Estimates, from a fitted model

For each compound: ML-estimated energy gap [eV]; ML-estimated volume per atom [Å³]; ML-estimated T_m [kelvins]
monoclinic Zr3Te10Br3 (space group P2_1/m, No. 11): 0.73 31.7 1100
Bi1.39Fe0.61O3: 2.14 14.97 1200
Te0.95IN0.05: 1.19 39.0 480
K14CuPb2W2O16: 2.11 19.23 1100
rhombohedral Gd2GeCl2 (space group R-3m, No. 166): 0.46 27.2 1400
Sb2SI2O11: 3.36 15.25 870
Rb0.96K0.04SnAsS5: 2.19 27.0 820
CsCa0.98Tb0.02I3: 5.02 44.9 950